Estimates, from a fitted model

For each compound: ML-estimated total thermal conductivity [W/(m K)]; ML-estimated mean atomic volume [Å³]; ML-estimated formation enthalpy [eV/atom]; ML-estimated Young's modulus [gigapascals]; ML-estimated melting point [kelvin]
Bi2Ba2Se3S2 is 0.67 30.3 -1.26 55 1331
NiSbPt is 21.4 15.93 -0.35 138 1367
Mg2Sn0.8Ge0.2 (magnesium tin germanide) is 3.76 25.0 -0.29 78 1110
Nb5Rh intermetallic is 30.7 17.20 -0.18 170 2026
Li4ZnAs2 is 3.11 17.44 -0.69 68 1268
BaC3Cl5 is 1.23 22.9 -1.02 18.2 639
Te3Ni3Bi4 is 12.5 23.8 -0.20 68 957
Ge3B4S12 is 4.43 22.1 -0.48 32.0 780
Mg0.96Ba0.04Se (magnesium barium selenide) (F-43m) is 5.3 25.5 -1.52 51 1690
HgTe0.94S0.06 is 0.94 33.0 -0.16 36.9 896
Bi2Te2.75Se0.25 (R-3m) is 1.09 33.4 -0.17 48.3 855
Ga2MgGeSe6 is 1.18 25.2 -0.80 49.9 1093
CuCr5O8 (copper chromium oxide) is 6.2 10.19 -2.16 191 2033
BiSc6Se4 (bismuth scandium selenide) (Cmcm) is 3.32 21.3 -1.51 102 1905
Al0.05In0.95Cu0.75Ag0.2Te2 is 1.69 30.2 -0.33 48.8 1023
KAsS2 is 1.51 27.6 -0.73 20.4 690